Estimated by a model fitted to DFT

According to estimated HSE06, substitutional Bi on the Si site in the first coordination shell of B substituting for Si in 3C-SiC has a binding energy (attraction positive) for B_Si(-1) + Bi_Si(+1) → B_Si–Bi_Si(0) of 0.69 eV.

According to surrogate HSE06, a complex of a C_O substitution and Zr at a Si site in zircon-type HfSiO4 has a pair binding energy for a Fermi level at the conduction band's bottom of -0.6 eV.

At the ML-HSE06 level, a complex of Ti substituting for Al and an extra Na atom between lattice sites at nearest-neighbour separation in 2H-AlN shows a binding energy (positive if they attract) (Fermi level at mid-gap) of -0.44 eV.

According to ML-estimated HSE06, In on Si's site next to Zn on Si's site in diamond cubic Si has a binding energy (positive if they attract) (In_Si(0) + Zn_Si(+1) → In_Si–Zn_Si(+1)) of 1.47 eV.

According to estimated HSE06, the 1NN complex of substitutional As on the Hf site with one In atom in place of a host Hf atom in monoclinic HfO2 has a binding energy when E_F lies at the conduction band's bottom of -0.38 eV.

According to ML-predicted HSE06, the 1NN complex of the Ti-on-Mg substitution with the Cu interstitial in MgO (Fm-3m) has a fixed-charge binding energy (q = +1) of 0.64 eV.

At the ML-predicted HSE06 level, substitutional Ge on the Zr sublattice next to a Si atom occupying a Zr site in m-ZrO2 shows a binding energy (positive if they attract) (Ge_Zr(+1) + Si_Zr(+1) → Ge_Zr–Si_Zr(+2)) of 0.43 eV.

At the ML-HSE06 level, N in place of one O atom paired with Te at an O site in wurtzite ZnO shows a binding energy for N_O(0) + Te_O(0) → N_O–Te_O(0) of 0.39 eV.

At the ML-HSE06 level, one Fe atom in an interstitial position in the first coordination shell of a single Na atom replacing Al in rhombohedral LaAlO3 (R-3c) shows a binding energy with pair and constituents neutral of 5.56 eV.

At the ML-estimated hybrid DFT (HSE06) level, the complex formed by an arsenic vacancy and the vanadium interstitial in zinc-blende gallium(III) arsenide (F-43m) shows a binding energy (positive if they attract) (Fermi level at the valence band's top) of 0.41 eV.

At the ML-estimated HSE06 level, the C_O substitutional defect and substitutional Y on the Si site side by side in quartz (SiO2) (P3221) shows a pair binding energy for a Fermi level at the conduction band's bottom of -1.16 eV.

At the estimated HSE06 level, the nearest-neighbour configuration of Ag on the Zr sublattice and a single Ge atom replacing Zr in HfZrO4 (Pc) (an ordered alloy) shows a binding energy (positive if they attract) (Fermi level at mid-gap) of 0.41 eV.